About these data: all values are estimated by a machine-learned model of the named method and are neither calculated nor measured. Some random noise has been added.

With exchange and correlation described by ML-predicted HSE06, the neutral-pair binding energy (positive when the pair is more stable than its separate neutral parts) for the Sn-on-Si substitution and Zn substituting for Si in adjacent positions in the Si (Fd-3m) lattice is about 0.27 eV.
For the binding energy (separated minus paired, all defects neutral) of the nearest-neighbour configuration of substitutional Mn on the Si site and one Ni atom in an interstitial position in SiGe (F-43m), ML-predicted HSE06 yields 1.5 eV.
Property: trap binding energy (last interstitial only, all species neutral, positive if trapped); system: the Ni interstitial held at a dopant-vacancy complex of composition Ga3V in silicon; ML-predicted HSE06 value: 2.03 eV.
[ML-predicted HSE06] The interstitial trapping energy (energy before capture minus energy after, neutral charge states throughout) for S at an interstitial site attached to a vacant site bordered by four Te in substitutional positions in germanium is 1.4 eV.
